Approximate values: calculated results with some random noise added.

Here the energy on the Si site in the first atomic layer of Si0.75Ge0.25 relative to the main interface site for B incorporated on Ge or Si sites at the boundary between the Si0.75Ge0.25 layer and the underlying Si(110) (incorporated dose: 1.19x10^14 at/cm2) (remark: the alloy is an ordered stand-in) is given by approximate HSE as 0.0 eV.
What does approximate r²SCAN give for the energy on the Si site in the first atomic layer of Si0.75Ge0.25 relative to the main interface site of Tl incorporated on Ge or Si sites at the boundary between the Si0.75Ge0.25 layer and the underlying Si(001) (incorporated dose: 1.69x10^14 at/cm2) (remark: the alloy is an ordered stand-in)? 0.03 eV.
With the approximate r²SCAN functional, the energy on the Si site in the first atomic layer of Si0.75Ge0.25 relative to the main interface site for Zn incorporated on Ge or Si sites at the boundary between the Si0.75Ge0.25 layer and the underlying Si(001) (incorporated dose: 1.69x10^14 at/cm2) (remark: the alloy is an ordered stand-in) works out to about 0.03 eV.
The approximate r²SCAN number for the site energy when replacing phosphorus in the interior of InP, with the main interface site taken as zero of a substitutional Te impurity (As or P site) at the In0.5Al0.5As/InP(001) interface (incorporated dose: 1.43x10^14 at/cm2) is about 0.0 eV.
Going by approximate r²SCAN, the interstitial energy in the germanium interior with respect to the main interface site for H_i at the Ge/Si(001) heterointerface (incorporated dose: 1.69x10^14 at/cm2) should be about 0.26 eV.
In the approximate r²SCAN description of antimony occupying the nitrogen site at the boundary between the Al0.25Ga0.75N layer and the underlying GaN(0001) (incorporated dose: 2.85x10^14 at/cm2), the energy on the N site in the first atomic layer of Al0.25Ga0.75N relative to the main interface site is 0.2 eV.
In the approximate r²SCAN description of oxygen occupying the arsenic site at the boundary between the Al0.25Ga0.75As layer and the underlying GaAs(001) (incorporated dose: 1.56x10^14 at/cm2), the energy on the As site in the first atomic layer of Al0.25Ga0.75As relative to the main interface site is 0.0 eV.
System: As incorporated on Ge or Si sites at the boundary between the Si0.75Ge0.25 layer and the underlying Si(110) (incorporated dose: 1.19x10^14 at/cm2) (remark: the alloy is an ordered stand-in); functional: approximate r²SCAN; site energy when replacing germanium in the interior of Si0.75Ge0.25, with the main interface site taken as zero: about 0.0 eV.
According to approximate r²SCAN, the ΔE (interface interstitial minus main interface site) for Li_i at the Si0.5Ge0.5/Si(111) heterointerface (incorporated dose: 1.95x10^14 at/cm2) (remark: the alloy is an ordered stand-in) equals -0.04 eV.
Approximate r²SCAN | Sn_Si at the GaP/Si(001) heterointerface (incorporated dose: 1.69x10^14 at/cm2) | E(Si site, 3rd atomic layer of Si) − E(main interface site) | 0.0 eV
For reference, the approximate r²SCAN relative energy of an interstitial in the bulk of In0.5Ga0.5P (main interface site as zero) for Cl_i at the In0.5Al0.5P/In0.5Ga0.5P(001) heterointerface (incorporated dose: 1.55x10^14 at/cm2) is about 0.18 eV.
Approximate r²SCAN puts the substitutional impurity energy in the fifth atomic plane of silicon, referenced to the principal interfacial site for an interfacial Mg_Ge or Mg_Si defect in the Ge/Si(110) heterostructure (incorporated dose: 1.59x10^14 at/cm2) at about 1.0 eV.
